Estimated by a model fitted to DFT

ML-r²SCAN+rVV10 predicts that Cs(100) (Im-3m)/AgGaSe₂(101) (I-42d) (remark: this method failed a lab check: work of separation) has a work of separation (WoS) of 1.1 J/m2. ML-r²SCAN+rVV10 predicts that Ce(111) on a VC(110) substrate (remark: this method has passed no lab check, and failed one on pairs that react) has an interfacial cleavage energy of 4.4 J/m2. ML-r²SCAN+rVV10 predicts that Y₂Si₂O₇(110) (C2/m)/LaOF(101) (P4/nmm) has a work of separation (WoS) of 1.4 J/m2. ML-r²SCAN+rVV10 predicts that P63/mmc Ta2GaC(0001) on Fm-3m NaI(100) (remark: this method failed a lab check: work of separation) has a work of separation (WoS) of 0.6 J/m2. ML-r²SCAN+rVV10 predicts that Nb₅Si₃(101) (I4/mcm)/BiTaO₄(010) (Pnna) (remark: this method failed a lab check: work of separation) has a work of separation (WoS) of 2.4 J/m2. ML-r²SCAN+rVV10 gives SrTl(110) (Pm-3m)/YSi₂(10-10) (P6/mmm) a work of separation (WoS) of 1.5 J/m2. ML-r²SCAN+rVV10 predicts that V(110) on a TaSi₂(11−21) substrate (remark: this method has passed no lab check, and failed one on pairs that react) has an interfacial cleavage energy of 4.7 J/m2. ML-r²SCAN+rVV10 gives Hf(10-11) (P6₃/mmc)/BiOI(001) (P4/nmm) (remark: this method failed a lab check: work of separation) a work of separation (WoS) of 0.9 J/m2. ML-r²SCAN+rVV10 gives Co₂MnSi(111) (Fm-3m)/Ge₂As₂Te₅(0001) (P-3m1) (remark: this method failed a lab check: work of separation) a work of separation (WoS) of 2.4 J/m2. ML-r²SCAN+rVV10 predicts that Os(0001) on a NbO(110) substrate (remark: this method has passed no lab check, and failed one on pairs that react) has an interfacial cleavage energy of 4 J/m2. ML-r²SCAN+rVV10 gives TaN(10-11) (P-62m)/LuMg(100) (Pm-3m) a work of separation (WoS) of 3.5 J/m2. ML-r²SCAN+rVV10 predicts that TiNiSn(110) (F-43m)/NdAlO₃(11-20) (R-3c) has a work of separation (WoS) of 1.8 J/m2.